MgMnGeO4 in Pnma
functional: ML-r²SCAN+U and HSE06
static permittivity: 8.4

C₄H₇ClN₂Na₂O₄S in Imma
functional: ML-DFT (r2SCAN)
static permittivity: 5.05